To the reader: each result here is what a machine-learned model estimates the named functional would give, not a calculation or measurement. Some random noise has been added.

Note on Cu on Ge's site next to interstitial Ta in diamond-cubic Ge (Fd-3m): binding energy (positive if they attract) (between neutral defects) with ML-HSE06 is 2.5 eV.
The ML-HSE06 number for the trapping energy (energy released when the neutral cluster binds one more neutral interstitial) of diamond cubic Si (Fd-3m) containing a single vanadium interstitial attached to a vacancy whose nearest neighbours include four Mg is 2.5 eV.
We report the ML-r²SCAN interfacial segregation energy for the N-on-Si substitution sitting between the PtGe film and the Si(001) surface (remark: an idealized interface) as about -2.15 eV.
ML-r²SCAN puts the segregation energy (final minus initial energy as the dopant leaves the semiconductor interior for the best interface site) for interstitial Nb where Pd meets Si(001) (remark: an idealized interface) at -2.2 eV.
For a layer of NiAl(110) on a substrate of fluorite-type NiSi2(110) with 7.8e14 atoms/cm² of O sandwiched between them (remark: this method has passed no lab check, and failed one on pairs that react), ML-r²SCAN+rVV10 gives the relaxed interfacial work of separation as 1.1 J m⁻².
If you need the relaxed work of separation (impurity left on the energetically preferred surface) for a film of Fe(110) on MnP-type NiGe(011) with B at 2/3 monolayer coverage at the interface (remark: not checked against measurements), ML-r²SCAN gives 2.4 J m⁻².
Method: ML-r²SCAN; property: segregation energy (dopant energy at the best interface site minus that inside the semiconductor); structure: ScRh3 (relaxed from COD 2310176) on Si(001) with a single As atom replacing Si at the interface (remark: an idealized interface); value: about -0.8 eV.
Method: ML-HSE06; property: binding energy Eb for neutral defects (> 0 is attractive); structure: interstitial platinum adjacent to an oxygen atom occupying a germanium lattice site (Pt_i–O_Ge) in zinc blende Si0.5Ge0.5 (chemically ordered alloy); value: 1.9 eV.
For reference, the ML-HSE06 binding energy (positive if they attract) (between neutral defects) for Cl_O-Si_O in rutile tin(IV) oxide is -0.24 eV.
With ML-HSE06, the binding energy (positive if they attract) (between neutral defects) for a pair made of a substitutional Li dopant and a substitutional Co dopant in silicon-I is 1.6 eV.
When the interface between Al(111) and Al-terminated aluminium diboride-type AlB2(0001) containing F at 12.9 atoms per nm² (remark: not checked against measurements) is treated with ML-r²SCAN, the relaxed adhesion energy (work per area to split the interface, minimized over which surface keeps the impurity) is 0.4 J m⁻².
ML-HSE06 | Br on Ge's site next to interstitial S in diamond-cubic Ge (Fd-3m) | E_bind for neutral defects (> 0 is attractive) | 2.7 eV
Modelling Co(0001)/TaN-terminated ε-Fe2N-type Ta2N(-12-11) with Zr at an areal density of 6.9 nm^-2 between film and substrate (remark: this method has passed no lab check, and failed one on pairs that react) with ML-r²SCAN+rVV10, one finds that the separation energy per unit area (after relaxation, impurity kept on the side that minimizes the energy) is 3.3 J m⁻².
Entry for the (Ta_i + H_i) complex in zinc blende GaAs: ML-HSE06 E_bind (neutral defects, positive means attraction) = about 1.5 eV.
With the ML-r²SCAN+rVV10 functional, the relaxed work of separation (impurity left on the energetically preferred surface) for Cu(111) deposited over an amount of Cl equivalent to 0.60 ML on rock salt-type CaO(001) (remark: this method failed a lab check: a work of adhesion's change between two substrates) works out to 0.47 J m⁻².
[ML-r²SCAN] The segregation energy per atom (most stable interface position minus a position inside the semiconductor) for In occupying one Si site at the V3Pd/Si(110) interface (remark: an idealized interface) is about -1.6 eV.
We consider Sb on O's site next to Sr on Ti's site in rutile TiO2 (P42/mnm), for which the ML-HSE06 binding energy (positive if they attract) (between neutral defects) is 2.8 eV.
